Estimates for ideal, clean interfaces

When cubic LaRu2 (110)/hexagonal AuSn (0001) is calculated with ML-r2SCAN+rVV10, the work of separation is 3.01 J/m².

When rhenium (0001)/zirconium silicate (100) (zircon structure) is calculated with ML-r2SCAN+rVV10 (remark: this method failed a lab check: a work of adhesion's change between two substrates), the work of separation is 1.03 J/m².

We ran ML-r2SCAN+rVV10 on tetragonal molybdenum disilicide (101)/rhombohedral nickel(II) sulfide (11-20) and found that its work of separation is 2.26 J/m².

When cubic LaMg (100)/orthorhombic CaAg (010) is calculated with ML-r2SCAN+rVV10, the work of separation is 1.06 J/m².

When cubic Cu3Au (110)/tetragonal NiSi3P4 (100) is calculated with ML-r2SCAN+rVV10 (remark: this method failed a lab check: work of separation), the work of separation is 2.01 J/m².

When rhombohedral HgIn (10-14)/tetragonal HfSiS (001) is calculated with ML-r2SCAN+rVV10, the work of separation is 0.49 J/m².

We ran ML-r2SCAN+rVV10 on L12 TmIn3 (100)/face-centered cubic platinum (100) and found that its work of separation is 4.41 J/m².

When B32 LiGa (110)/cubic iron (100) is calculated with ML-r2SCAN+rVV10, the work of separation is 2.9 J/m².

When tetragonal dinickel boride (101)/orthorhombic perovskite yttrium scandate (100) is calculated with ML-r2SCAN+rVV10 (remark: this method failed a lab check: work of separation), the work of separation is 1.8 J/m².

We ran ML-r2SCAN+rVV10 on lithium (110)/lanthanum gallate (120) (orthorhombic perovskite structure) (remark: this method failed a lab check: a work of adhesion's change between two substrates) and found that its work of separation is 1.69 J/m².

We ran ML-r2SCAN+rVV10 on F-43m BeS(110) on Fd-3m Si(110) and found that its work of separation is 0.93 J/m².

When hexagonal tantalum disulfide (0001)/tetragonal tellurium dioxide (101) is calculated with ML-r2SCAN+rVV10 (remark: this method failed a lab check: work of separation), the work of separation is 0.27 J/m².

We ran ML-r2SCAN+rVV10 on Fm-3m KI(100) on Fm-3m RbF(100) and found that its work of separation is 0.19 J/m².

When cubic TmMg (100)/hexagonal Nb3Se4 (10-10) is calculated with ML-r2SCAN+rVV10, the work of separation is 2.24 J/m².

We ran ML-r2SCAN+rVV10 on orthorhombic strontium bismuth tantalate (100)/tetragonal barium molybdate (001) and found that its work of separation is 0.99 J/m².

We ran ML-r2SCAN+rVV10 on hexagonal molybdenum phosphide (10-11)/tetragonal Mn2Au (103) and found that its work of separation is 3 J/m².

When P-6m2 WC(10-10) on Fm-3m ZrO2(110) is calculated with ML-r2SCAN+rVV10 (remark: this method failed a lab check: work of separation), the work of separation is 1.5 J/m².

When Pnnm PtGe2(101) on Fm-3m BaO(100) is calculated with ML-r2SCAN+rVV10 (remark: this method failed a lab check: work of separation), the work of separation is 1.12 J/m².

We ran ML-r2SCAN+rVV10 on orthorhombic V6Si5 (110)/D019 trititanium aluminide (10-10) and found that its work of separation is 4.09 J/m².

When P63/mmc InGaO3(0001) on Pmc21 ScAlN2(100) [wurtzite (11-20)] is calculated with ML-r2SCAN+rVV10, the work of separation is 2.85 J/m².

When Cmcm DyCl3(010) on P21/c La2Si2O7(001) is calculated with ML-r2SCAN+rVV10, the work of separation is 0.45 J/m².

When tetragonal thulium oxyiodide (001)/cubic barium magnesium tungstate (110) is calculated with ML-r2SCAN+rVV10, the work of separation is 0.32 J/m².

When tetragonal Nb3B2 (110)/cubic HfPdSn (110) is calculated with ML-r2SCAN+rVV10 (remark: this method failed a lab check: work of separation), the work of separation is 4.03 J/m².

When Cu3Au (111)/molybdenum dioxide (100) (tugarinovite structure) is calculated with ML-r2SCAN+rVV10 (remark: this method has passed no lab check, and failed one on pairs that react), the work of separation is 1.65 J/m².